Calculated results with some random noise added

baddeleyite-type HfO2, Si on Hf's site next to interstitial O by approximate HSE06 => +1/0 ionization level above the VBM 1.21 eV